Predictions of a model fitted to DFT (not simulated directly).

Q: What does ML-r2SCAN give for Co$_3$TlTa$_3$K$_3$B$_2$O$_{18}$ (P31m, #157)?
A: The conduction-band effective mass parallel to the ab plane is 3 m0.

Q: What does ML-r²SCAN+rVV10 give for AgCu$_{24}$Zn$_8$La$_2$Ra$_4$ (P4mm, #99)?
A: The cohesive energy E$_c$ is 3.4 eV atom⁻¹.

Task: estimate the ML-r²SCAN+U result for Re$_2$CoBa$_4$O$_{12}$ (R$\bar{3}$m, #166).
Answer: estimated a$_V$ (lowest direct gap) 2.2 eV

Q: What does ML-r²SCAN+rVV10 shifted to the HSE06 gap give for PaKBr$_6$ (C2/m, #12)?
A: The direct-transition absorption onset at α = 10 × 10⁴ cm⁻¹ is 3.8 eV.

Q: What does ML-r²SCAN+rVV10 shifted to the HSE06 gap give for Bi$_2$KRbS$_4$ (C2, #5)?
A: The direct-transition absorption onset at α = 1 × 10⁴ cm⁻¹ is 2.3 eV.

Q: What does ML-r2SCAN give for CuMoTi (P4/nmm, #129)?
A: The C$_{12}$ is 129 GPa.

Q: What does ML-r²SCAN+rVV10 with HSE06 band edges give for tetragonal CdSiAs$_2$(110) on a hexagonal Si$_3$N$_4$(10$\bar{1}$0) substrate?
A: The band offset CBM(CdSiAs$_2$) − CBM(Si$_3$N$_4$) is -2.9 eV.

Q: What does ML-r2SCAN give for HoTiSn (P4/nmm)?
A: The incompressibility K is 81 GPa.